Machine-learning estimates for real and hypothetical materials

Formula  Symmetry  System  Method  Work function [eV]
BiPdY  F-43m, No. 216  (110) slab  ML-r2SCAN+rVV10  3.66
Mg2Zr  P63/mmc, No. 194  (10-11) slab  ML-r2SCAN  3.76